Learned estimates of DFT results for possibly hypothetical materials.

With ML-r2SCAN+U, we obtain for Cr$_{2}$Fe$_{2}$Co$_{8}$O$_{23}$ [P1] a shear modulus of 53 GPa. Calculations on the Al$_{0.3125}$Ga$_{0.6875}$As/MgS interface, pseudomorphic on GaAs(001) with ML-HSE06 with spin–orbit coupling (remark: this method failed a lab check) yield a hole barrier from the first layer into the second of 2.43 eV. Calculations on the Mg_Pb + Pb_Mg antisite pair in AcPrMgPb [F$\bar{4}$3m] (charge: 0) with ML-r²SCAN yield an energy to exchange two nearby atoms of -0.12 eV. Calculations on the (100) surface of TiV7C8 [Amm2] with ML-r²SCAN yield a work function of 4.15 eV. With ML-r²SCAN, we obtain for In$_{9}$Te [P4/nmm] a formation energy of -0.04 eV per atom. With ML-r²SCAN, we obtain for CaSn4Au [F-43m] a plasma frequency of 5.17 eV. With ML-r2SCAN with HSE06's shift, we obtain for a-TiPbO$_{x}$ (Ti:Pb = 81:19) (remark: a learned potential made the glass; this method failed a lab check) a predicted Tauc gap of 3.73 eV. Calculations on the (10-1) surface of BaSF [C2/m] (from the bulk band edges) with ML-r2SCAN+rVV10 yield an ionization energy of 4.48 eV.